ML estimates (not simulated directly).

## intermetallic TiCoNiRh(111) [Pmmm]
ML-DFT-r2SCAN results
surface energy: 2.39 J/m²

## ZrO<sub>2</sub> covered by crystalline PtW, with 4.5 O/nm² at the interface
ML-DFT-r2SCAN results
remark: a learned potential made the glass
unrelaxed work of separation: 3.10 J/m²

## In<sub>0.375</sub>Al<sub>0.625</sub>As<sub>0.1875</sub>P<sub>0.8125</sub>–Ga<sub>0.75</sub>In<sub>0.25</sub>P heterointerface on GaAs(001)
ML-HSE06 with spin–orbit coupling results
remark: this method failed a lab check
hole barrier from the first layer into the second: -0.29 eV

## intermetallic Mg<sub>2</sub>ZrSn [P4/mmm]
ML-r2SCAN+rVV10 results
predicted band gap: 0.00 eV

## LaY<sub>0.75</sub>Ga<sub>0.25</sub>O<sub>3</sub>–LaSc<sub>0.5</sub>Ga<sub>0.5</sub>O<sub>3</sub> heterointerface on BaSn<sub>0.75</sub>Ti<sub>0.25</sub>O<sub>3</sub>(001)
an ML model of a dielectric-dependent hybrid with spin–orbit coupling results
remark: this method failed a lab check
hole barrier from the first layer into the second: -0.06 eV

## Al2 S1 Si1 [I-42d]
ML-DFT-r2SCAN results
static dielectric constant: 11.7

## Ba5Cr3O12F [P21]
ML-r2SCAN+U and HSE06 results
electronic permittivity: 3.34

## Zn(SeH)<sub>2</sub>·H<sub>2</sub>Se [P31c]
ML-DD-r2SCANH with spin-orbit coupling results
predicted band gap: 4.41 eV